Estimates for ideal, clean interfaces

compound  method  remark  W_sep [J/m2]
Nb₅N₆(101̄0) with a Ni₃Sn₄(100) overlayer  ML-estimated r2SCAN+rVV10  -  2.87
NaHoS₂(0001) with a CrGeTe₃(0001) overlayer  ML-estimated r2SCAN+rVV10  -  0.26
ferroelectric orthorhombic HfO₂(110) with a BaZrO₃(110) overlayer  ML-estimated r2SCAN+rVV10  -  1.99
SiC(100) (F4̄3m) with a VH₂(110) overlayer  ML-estimated r2SCAN+rVV10  this method failed a lab check: work of separation  3.9
SnO(001) with a K₂S(111) overlayer  ML-estimated r2SCAN+rVV10  -  0.18
P-3m1 MgAl2C2(10-11) on Pnma SrCaSn(001)  ML-estimated r2SCAN+rVV10  -  0.93
Fm-3m Ag(100) on R-3m SmSI(0001)  ML-estimated r2SCAN+rVV10  this method failed a lab check: work of separation  0.43
SrHfO₃(101) with a NdB₃O₆(101̄) overlayer  ML-estimated r2SCAN+rVV10  -  1.52
R-3m PtCoO2(01-12) on Cmcm ZrGe2(021)  ML-estimated r2SCAN+rVV10  -  1.95
SnWO₄(010) with a GaPO₄(0001) overlayer  ML-estimated r2SCAN+rVV10  -  0.63
BiO₂(111) with a Mo(110) overlayer  ML-estimated r2SCAN+rVV10  this method failed a lab check: work of separation  5.69
FeSn(0001) with a PtIn₂(111) overlayer  ML-estimated r2SCAN+rVV10  -  1.89
SiC(111)B (F4̄3m) with a LuMg(111) overlayer  ML-estimated r2SCAN+rVV10  this method failed a lab check: work of separation  3.78
Ni₂In₃(0001) with a Pt(111) overlayer  ML-estimated r2SCAN+rVV10  -  3.22
P6/mmm HfB2(0001) on I4/mmm TiAl3(001)  ML-estimated r2SCAN+rVV10  -  5.26
Sc₂O₂S(0001) with a Zr₂Se(010) overlayer  ML-estimated r2SCAN+rVV10  this method failed a lab check: work of separation  1.48